# Output of a DFT surrogate for possibly hypothetical materials

At the ML-r2SCAN with HSE06 band edges level, substitutional nitrogen on the oxygen site (NO) in BaSr₂O₃ (space group Immm) (remark: further charges may be stable) shows a transition level above valence band (+1/0) of 0.93 eV.
At the ML-hybrid DFT (HSE06) level, O vacancy in C8H8ClNO6 (space group P-1) (remark: further charges may be stable) shows a transition level above valence band (+1/0) of 0.36 eV.
At the ML-r2SCAN+rVV10 with HSE06 band edges level, an interstitial hydrogen atom (Hᵢ) in WSeS (space group P6̄m2) (remark: further charges may be stable) shows a transition level above valence band (+1/0) of 1.10 eV.
At the ML-hybrid DFT (HSE06) level, a Cs antisite on the Zn site in ZnErCsTe3 (space group Cmcm) (remark: further charges may be stable; 4f levels left out) shows a transition level above valence band (+1/0) of 0.41 eV.